Estimates from a network trained on simulations (not simulated directly)

| Crystal | Symmetry | System | Method | Remark | Result |
|---|---|---|---|---|---|
| ErCrO<sub>4</sub>(OH) | No. 14 | - | ML-r²SCAN | 4f levels left out | predicted electronic band gap 2.8 eV |
| a-SiO<sub>2</sub>/a-HfO<sub>2</sub> interface with C–Nb oxide interlayer (cation ratio 75:25) | - | - | ML-r²SCAN | a learned potential made the glass; this method failed a lab check; the HfO2 is largely crystalline | Vth change -0.43 V |
| orthorhombic ScAlN<sub>2</sub>(100) [wurtzite (11-20)]/tetragonal MgF<sub>2</sub>(110) heterojunction, fit 2 | - | - | ML-r²SCAN+rVV10 with HSE06 band edges | - | E<sub>v</sub>(ScAlN<sub>2</sub>) - E<sub>v</sub>(MgF<sub>2</sub>) 5.1 eV |
| GaAs0.5625P0.4375/In0.25Ga0.75As0.9375Sb0.0625 on GaAs(001) | - | - | ML-HSE06 + spin-orbit coupling | this method failed a lab check | E<sub>v</sub>(GaAs<sub>0.5625</sub>P<sub>0.4375</sub>) - E<sub>v</sub>(In<sub>0.25</sub>Ga<sub>0.75</sub>As<sub>0.9375</sub>Sb<sub>0.0625</sub>) -0.4 eV |
| TaAl5Si6 | Cmmm | (111) surface | ML-r²SCAN | - | surface energy 0.9 J/m² |
| nickel orthogermanate (Ni<sub>2</sub>GeO<sub>4</sub>) | No. 141 | (Ni_Ge + Ge_Ni) defect complex, charge: 0 | ML-r²SCAN | - | antisite pair formation energy (nearby sites) 2.8 eV |
| NiGa on GaP(110) | - | - | ML-r²SCAN with HSE06 band edges | this method failed a lab check | Schottky barrier to the conduction band 1.3 eV |
| Os(0001) on CaTiO3(001) (orthorhombic perovskite structure) | - | - | ML-r²SCAN+rVV10 with HSE06 band edges | - | Schottky barrier to the conduction band 0.3 eV |
| Ru2Si on AlN(0001) | - | - | ML-r²SCAN | - | specific interface energy γ<sub>i</sub> 2.3 J/m² |
| La<sub>2</sub>MgGeO<sub>6</sub> | No. 148 | point defect As<sub>La</sub> | ML-r²SCAN with HSE06 band edges | further charges may be stable | ε(0/−) − E<sub>v</sub> 4.5 eV |
| Na<sub>4</sub>Ho<sub>2</sub>Si<sub>2</sub>C<sub>6</sub>O<sub>11</sub> | No. 107 | - | ML-r²SCAN | - | bulk modulus K 75 GPa |
| Nd2O2(O2) | Amm2 | - | ML-r²SCAN | - | rigidity modulus 53 GPa |
| Ni3PtTe8 | C2/m | - | ML-r²SCAN+rVV10 | - | ΔH<sub>f</sub> -0.3 eV atom⁻¹ |
| amorphous Zr63Cu21Al16 oxide | - | - | ML-r²SCAN+rVV10 | a learned potential made the glass | dens. 5.2 g/cm³ |
| Cs<sub>8</sub>Be<sub>6</sub>Ga<sub>4</sub>Cu<sub>3</sub>B<sub>3</sub>S<sub>22</sub> | No. 1 | - | ML-r²SCAN+rVV10 | - | ΔH<sub>f</sub> -1.1 eV atom⁻¹ |
| SbO(OH) | No. 62 | - | ML-r²SCAN+U and HSE06 | - | low-frequency dielectric constant 17 |
| ZrSc<sub>6</sub>Ti<sub>2</sub>Nb<sub>4</sub>In<sub>3</sub>Cu | No. 99 | - | ML-r²SCAN | - | ΔH<sub>f</sub> -0.2 eV atom⁻¹ |
| Zn<sub>4</sub>Te<sub>3</sub>Br<sub>2</sub> | No. 36 | (010) facet | ML-r²SCAN+rVV10 | - | ionisation energy 6.0 eV |
| Ni6SiSn | P4/mmm | - | ML-r²SCAN | - | plasma energy 2.1 eV |
| film of CsCl-type YbPd(110) on orthorhombic Ca<sub>2</sub>SnO<sub>4</sub>(010) | - | - | ML-r²SCAN+rVV10 | this method failed a lab check | W<sub>sep</sub> 2.7 J/m² |
| SrMg<sub>2</sub>Sb<sub>2</sub> | No. 139 | (112) facet, from the bulk band edges | ML-HSE06 | - | ionisation energy 4.1 eV |
| Ba2RhNiGe | P4/nmm | - | ML-r²SCAN | - | plasma energy 2.1 eV |
| fcc Cu(111)/cubic NaF(100) interface | - | - | ML-r²SCAN+rVV10 with HSE06 band edges | this method failed a lab check | Schottky barrier to the conduction band 4.0 eV |
| In7S10 | R32 | (01-12) surface | ML-RPBE | - | ΔE_H (RPBE) 0.1 eV |